InMn3 (P6_3/mmc) by ML-r2SCAN -> interband part of Im ε(ω) at a photon energy of 5 eV 8.47